Surrogate-model predictions

surrogate r²SCAN+rVV10 predicts that I4/mmm Ba2ZnN2(101) on P43212 Cu2S(102) has an interface separation energy of 1.37 J/m2.

surrogate r²SCAN+rVV10 gives cubic NdCd(111) on orthorhombic Sr₂PdO₃(001) (remark: this method failed a lab check: work of separation) an interface separation energy of 1.39 J/m2.

surrogate r²SCAN+rVV10 gives Cmc21 HfGeTe4(010) on Pmc21 InGaN2(100) [wurtzite (11-20)] an interface separation energy of 0.43 J/m2.

surrogate r²SCAN+rVV10 gives tetragonal La₂BiO₂(103) on hexagonal Os(0001) an interface separation energy of 2.15 J/m2.